Predictions of a model fitted to DFT for materials that may not exist (not first-principles results).

compound; space group; case; method; remark; result
YCu2GaSi; P4/nmm; -; ML-r2SCAN; -; ħω_p 5.6 eV
non-crystalline Si-H-C (31 at.% H and 30 at.% C, balance Si, density 1.803 g/cm³); -; -; ML-r²SCAN+rVV10; a learned potential made the glass; Young's modulus (Y) 76 GPa
BeTiNdPrO6; Cm; -; ML-r2SCAN; without LO-TO splitting; highest Γ-point phonon frequency 836 1/cm
KSb0.25Nb0.75O3/BiInO3 heterojunction, coherently strained to (001)-oriented KTaO3; -; -; an ML model of a dielectric-dependent hybrid with spin–orbit coupling; this method failed a lab check; valence-band edge of KNb0.75Sb0.25O3 above that of BiInO3 -1.0 eV
strontium pyrovanadate (Sr2V2O7); P-1; neutral O vacancy (Vac_O), O-rich; ML-r2SCAN; -; E_f 4.5 eV
TiZrGe2Se2O12; Pa-3; Se vacancy (V_Se); ML-r²SCAN+rVV10 with HSE06 band edges; further charges may be stable; transition level ε(-/0) measured from the VBM 2.1 eV
Sr0.5Pb0.5SnO3/BiAl0.25Sc0.75O3 on BaSnO3(001); -; -; an ML model of a dielectric-dependent hybrid with spin–orbit coupling; this method failed a lab check; valence-band edge of Sr0.5Pb0.5SnO3 above that of BiAl0.25Sc0.75O3 -0.3 eV
Sn2AlZn; Pmm2; -; ML-r2SCAN; -; ΔEf 0.1 eV/atom
amorphous SiO2/HfO2 with an oxide layer of 75% La and 25% Li; -; -; ML-r2SCAN; "a learned potential made the glass; this method failed a lab check; the HfO2 is largely crystalline"; ΔVth -0.74 V
Ti(0001) on MoSi-ended Mo3Si(001) (A15 structure); -; -; ML-r²SCAN+rVV10; this method failed a lab check; ideal work of separation (W_sep) 4.7 J m⁻²
PbTaMnFe; P4mm; -; ML-r2SCAN; -; ΔEf 0.2 eV/atom
crystalline V3WN4–amorphous HfO2 interface; -; -; ML-r2SCAN; "a learned potential made the glass; this method failed a lab check"; effective metal work function 3.9 eV
TaZnO3F; P-1; Co replacing Zn (Co_Zn); ML-r²SCAN with HSE06 band edges; further charges may be stable; transition level ε(0/+) measured from the VBM 2.1 eV
V3In2CdAgO12; C2/c; -; ML-r2SCAN; -; predicted energy gap 2.3 eV
In2Sr3Si3O12; Ia-3d; (110) slab; ML-r²SCAN+rVV10; -; E_vac − E_VBM 5.1 eV
TaOs; Pm-3m; (100) surface; ML-r2SCAN; -; E_vac − EF 4.1 eV